Estimates, from a fitted model

Columns: ML-estimated Debye characteristic temperature [K]; ML-estimated melting point T_m [K]
Pb0.2Sn0.8Se0.1Te0.9 190, 991
Nb7O12 570, 2195
RuSb3 270, 1266
Li2H2Pt 330, 982
BaGdAgS3 250, 1583
Mg(MnIn)6 280, 1121
TiAuGa 320, 1491
Pb1.18As0.82Pd 170, 894
EuY2Mg2 210, 1028
PdBi3 130, 672
Sc1.66Ir2In0.34 320, 2172
KGdSe2 230, 1685
HfRbNS 300, 1691
FeGaCu2 320, 1077
Re2Cu2O7 280, 989
EuCuSi4 400, 1307
CaInPt2 210, 1607
Mo4Rh2O 360, 1786
La3CeRe 140, 1113
HoCu7.89Ga4.11 340, 1166
CaZnBi2 170, 962
Zr4Pt2S0.25Se0.75 220, 1943
Yb6Pd13Zn4 220, 1394
YFe2Ga 350, 1436